Estimates, from a fitted model

# ML-estimated Debye temperature [K]
Ti8Mn3TlGe2C 416
Mn2.6Ti0.4Sn 326
Ti0.9Zr0.1 356
Sn5Ir3 225
SbBr5 107
Pd0.95Rh0.05 279
KEu(NiP)4 288
Eu3As6N8O6 [P-3] 329